| Crystal | Symmetry | Case | Method | Remark | Result |
|---|---|---|---|---|---|
| Cs10Te4Se | I4/m | Cs vacancy | ML-DFT-HSE06 | further charges may be stable | E(0/−1) - E$_{VBM}$ 0.69 eV |
| hexagonal tantalum diboride (10$\bar{1}$2)/tetragonal zirconia(001) | - | - | ML-r2SCAN+rVV10 with HSE06 band edges | this method failed a lab check | n-type Schottky barrier 1.21 eV |
| CaC2 | P-3m1 | C and Ca on each other's sites, charge: 0 | ML-DFT-r2SCAN | - | energy required to interchange two atoms on nearby lattice sites 7.29 eV |
| GaHg$_{2}$AgS$_{4}$ | I$\bar{4}$2m, #121 | (102) surface | ML-r2SCAN+rVV10 | - | ionization energy 5.96 eV |